Estimated by a model fitted to DFT

Task: estimate the ML-estimated r2SCAN+rVV10 result for the monoclinic Nb2Se (001)/rhombohedral MgAl2Se4 (0001) interface (remark: this method failed a lab check: work of separation).
Answer: work of separation W_sep 0.4 J/m2

Q: What does ML-estimated r2SCAN+rVV10 give for P42/mnm IrO2(100) on I41/a BaAu2O4(112) (remark: this method failed a lab check: work of separation)?
A: The work of separation W_sep is 1.9 J/m2.

Q: What does ML-estimated r2SCAN+rVV10 give for the cubic CdS (110)/tetragonal BaTiO3 (110) interface?
A: The work of separation W_sep is 1.1 J/m2.

Task: estimate the ML-estimated r2SCAN+rVV10 result for the trigonal Ti2O (10-10)/cubic Pt (110) interface.
Answer: work of separation W_sep 6.6 J/m2

Q: What does ML-estimated r2SCAN+rVV10 give for P4/mmm NbRu(110) on I4/mcm Mo2B(101)?
A: The work of separation W_sep is 5.3 J/m2.

Task: estimate the ML-estimated r2SCAN+rVV10 result for the trigonal Ta2C (0001)/orthorhombic PdGe (111) interface.
Answer: work of separation W_sep 4.1 J/m2

Task: estimate the ML-estimated r2SCAN+rVV10 result for P63/mmc Ti(10-11) on Pm-3m TmTl(100).
Answer: work of separation W_sep 3.1 J/m2

Q: What does ML-estimated r2SCAN+rVV10 give for the Ce (001)/B-terminated aluminium diboride-structured ZrB2 (0001) interface (remark: this method has passed no lab check, and failed one on pairs that react)?
A: The work of separation W_sep is 5.2 J/m2.

Task: estimate the ML-estimated r2SCAN+rVV10 result for P4/nmm HfSiS(001) on P42/mnm RuIn3(101) (remark: this method failed a lab check: work of separation).
Answer: work of separation W_sep 0.8 J/m2

Q: What does ML-estimated r2SCAN+rVV10 give for the tetragonal Sn (110)/tetragonal CrO2 (101) interface?
A: The work of separation W_sep is 1.3 J/m2.

Q: What does ML-estimated r2SCAN+rVV10 give for the tetragonal TaP (001)/cubic HfB12 (100) interface?
A: The work of separation W_sep is 5.2 J/m2.

Q: What does ML-estimated r2SCAN+rVV10 give for the trigonal Ta2C (01-11)/rhombohedral Ca2Pt3O8 (0001) interface (remark: this method failed a lab check: work of separation)?
A: The work of separation W_sep is 4.1 J/m2.

Q: What does ML-estimated r2SCAN+rVV10 give for the orthorhombic LaYO3 (001)/orthorhombic RbO (001) interface?
A: The work of separation W_sep is 0.3 J/m2.

Task: estimate the ML-estimated r2SCAN+rVV10 result for the tetragonal Ta4N5 (100)/hexagonal TiSe (10-10) interface.
Answer: work of separation W_sep 1.8 J/m2

Q: What does ML-estimated r2SCAN+rVV10 give for the hexagonal ThNi2 (10-10)/hexagonal Ti5Si3 (10-10) interface?
A: The work of separation W_sep is 4.7 J/m2.

Q: What does ML-estimated r2SCAN+rVV10 give for the orthorhombic Zn2SnO4 (100) [spinel (110)]/cubic YNiBi (110) interface?
A: The work of separation W_sep is 2 J/m2.

Task: estimate the ML-estimated r2SCAN+rVV10 result for the tetragonal Ta2Ni (110)/tetragonal SrNb4O6 (001) interface.
Answer: work of separation W_sep 2.7 J/m2

Task: estimate the ML-estimated r2SCAN+rVV10 result for Pm-3m Ba3SnO(110) on R-3m Ca2AsI(10-14) (remark: this method failed a lab check: work of separation).
Answer: work of separation W_sep 0.5 J/m2

Q: What does ML-estimated r2SCAN+rVV10 give for the orthorhombic TiGe2 (111)/rhombohedral CuGaO2 (01-12) interface (remark: this method failed a lab check: work of separation)?
A: The work of separation W_sep is 0.7 J/m2.

Task: estimate the ML-estimated r2SCAN+rVV10 result for the orthorhombic Mg2PN3 (100)/GaSe (0001) [P-6m2] interface.
Answer: work of separation W_sep 0.3 J/m2

Q: What does ML-estimated r2SCAN+rVV10 give for Pm-3m LuMg(111) on P4/mmm FeNi(101)?
A: The work of separation W_sep is 3 J/m2.

Task: estimate the ML-estimated r2SCAN+rVV10 result for Pbcn Mo2C(010) on P63/m Ca5P3O12F(10-11) (remark: this method failed a lab check: work of separation).
Answer: work of separation W_sep 1.3 J/m2

Q: What does ML-estimated r2SCAN+rVV10 give for the orthorhombic SrSnO3 (010)/cubic AlP (100) interface?
A: The work of separation W_sep is 2 J/m2.

Task: estimate the ML-estimated r2SCAN+rVV10 result for the tetragonal MnAl (201)/hexagonal ZrTe (10-11) interface.
Answer: work of separation W_sep 2.4 J/m2